| compound | symmetry | method | electronic contribution to the dielectric constant |
|---|---|---|---|
| ZnAu2SiSe4 | I-4 | ML-r2SCAN and r2SCAN+rVV10 | 9.7 |
| USF4 | R3m | ML-DFT-HSE06 | 3.05 |
| MoLa₂GaO₆ | P2₁/c, No. 14 | ML-HSE06, on the structure from r2SCAN | 4.87 |
| Sr₂OS | P4/nmm, No. 129 | ML-DFT-HSE06 | 3.89 |
| Y₂GeS₄ | R3̄m, No. 166 | ML-DFT-HSE06 | 7.12 |
| Nb2Te9 | P-1 | ML-DFT-HSE06 | 12.3 |
| BiB2O4F | P32 | ML-DFT-r2SCAN | 3.64 |
| HgMgSi₂As₄ | I4̄, No. 82 | ML-HSEsol | 10.7 |